# Surrogate-model predictions for materials that may not exist

Within ML-r2SCAN+rVV10 with HSE06 band edges, monolayer ZrS2 supported on AuAl2(111) (remark: this method failed a lab check) is found to have an n-SBH of 0.4 eV.
Within ML-r2SCAN+rVV10 with HSE06 band edges, monolayer ZrS3 on Ir(111) (remark: this method failed a lab check) is found to have an n-SBH of 0.3 eV.
Within ML-r2SCAN+rVV10 with HSE06 band edges, monolayer PtTe2 supported on Au(111) (remark: this method failed a lab check) is found to have an n-SBH of 0.7 eV.
monolayer ZrS2 supported on Td-WTe2 was studied in ML-r2SCAN+rVV10 with HSE06 band edges (remark: this method failed a lab check), where its n-SBH equals 0.3 eV.
monolayer arsenene on W(110) was studied in ML-r2SCAN+rVV10 with HSE06 band edges (remark: this method failed a lab check), where its n-SBH equals 0.9 eV.
monolayer MoSSe (Se side down) supported on NiTe2 was studied in ML-r2SCAN+rVV10 with HSE06 band edges (remark: this method failed a lab check), where its n-SBH equals 1.0 eV.
monolayer GaTe on PdTe2 was studied in ML-r2SCAN+rVV10 with HSE06 band edges (remark: this method failed a lab check), where its n-SBH equals 1.0 eV.
monolayer PdSe2 supported on Zn(0001) was studied in ML-r2SCAN+rVV10 with HSE06 band edges (remark: this method failed a lab check), where its n-SBH equals 0.7 eV.
Within ML-r2SCAN+rVV10 with HSE06 band edges, monolayer Sb2Te3 on Co(10-10) (remark: this method failed a lab check) is found to have an n-SBH of -0.3 eV.
Within ML-r2SCAN+rVV10 with HSE06 band edges, monolayer HfS2 supported on NiAl(110) (remark: this method failed a lab check) is found to have an n-SBH of 0.3 eV.
monolayer MoSe2 supported on Pd(100) was studied in ML-r2SCAN+rVV10 with HSE06 band edges (remark: this method failed a lab check), where its n-SBH equals 1.0 eV.
Within ML-r2SCAN+rVV10 with HSE06 band edges, monolayer MoTe2 supported on Tl(0001) (remark: this method failed a lab check) is found to have an n-SBH of 0.4 eV.
monolayer SnS on Pd(111) was studied in ML-r2SCAN+rVV10 with HSE06 band edges (remark: this method failed a lab check), where its n-SBH equals 0.9 eV.
Within ML-r2SCAN+rVV10 with HSE06 band edges, monolayer antimonene supported on CuZn(110) (remark: this method failed a lab check) is found to have an n-SBH of 0.6 eV.
monolayer ZrSe2 supported on Ag(110) was studied in ML-r2SCAN+rVV10 with HSE06 band edges (remark: this method failed a lab check), where its n-SBH equals 0.2 eV.
Within ML-r2SCAN+rVV10 with HSE06 band edges, monolayer ZrS2 on NbS2 (remark: this method failed a lab check) is found to have an n-SBH of 1.1 eV.
monolayer HfSe2 supported on Hf(0001) was studied in ML-r2SCAN+rVV10 with HSE06 band edges (remark: this method failed a lab check), where its n-SBH equals 0.2 eV.
monolayer ZrS3 supported on Pd(110) was studied in ML-r2SCAN+rVV10 with HSE06 band edges (remark: this method failed a lab check), where its n-SBH equals 0.5 eV.
Within ML-r2SCAN+rVV10 with HSE06 band edges, monolayer BiOI supported on NbC(100) (remark: this method failed a lab check) is found to have an n-SBH of -0.6 eV.
monolayer SnS2 supported on Pd(111) was studied in ML-r2SCAN+rVV10 with HSE06 band edges (remark: this method failed a lab check), where its n-SBH equals 0.4 eV.
Within ML-r2SCAN+rVV10 with HSE06 band edges, monolayer PdSe2 supported on Mo(110) (remark: this method failed a lab check) is found to have an n-SBH of 1.1 eV.
Within ML-r2SCAN+rVV10 with HSE06 band edges, monolayer HfSe2 on VTe2 (remark: this method failed a lab check) is found to have an n-SBH of 0.3 eV.
Within ML-r2SCAN+rVV10 with HSE06 band edges, monolayer PtTe2 supported on Ru(10-11) (remark: this method failed a lab check) is found to have an n-SBH of 1.1 eV.
monolayer HfSe2 supported on TiTe2 was studied in ML-r2SCAN+rVV10 with HSE06 band edges (remark: this method failed a lab check), where its n-SBH equals 0.3 eV.